Calculated results with some random noise added

approximate HSE06 gives the F_O substitutional defect in the first coordination shell of the Zr-on-Hf substitution in polar orthorhombic HfO2 a binding energy for E_F pinned at mid-gap of -0.04 eV.